Calculated results with some random noise added

| Crystal | Case | Theory | Binding energy of the -1 complex [eV] |
|---|---|---|---|
| 4H-SiC | nearest-neighbour pair of the Ge-on-Si substitution and an empty C lattice site | approximate HSE06 | 0.21 |